Approximate values from a learned model for materials that may not exist (not first-principles results):

## NbO<sub>10</sub>ScTi<sub>2</sub>Zn<sub>2</sub> in P2<sub>1</sub>, #4
ML-r2SCANh results
remark: without LO-TO splitting
highest-frequency Γ mode without LO–TO splitting: 841 cm^-1

## La0.5Bi0.5InO3/YIn0.75Lu0.25O3 on KTaO3(001)
an ML model of a dielectric-dependent hybrid + SOC results
remark: this method failed a lab check
barrier height for electrons going from the first layer to the second layer: 0.56 eV

## InP<sub>3</sub>Si in Pnma, #62, oxygen on the phosphorus site
ML-r2SCAN with HSE06 band edges results
remark: further charges may be stable
(0/+) charge transition level above the VBM: 0.44 eV

## NaF (001) covered by Fe (110)
ML-r2SCAN+rVV10 with HSE06 band edges results
n-SBH: 3.39 eV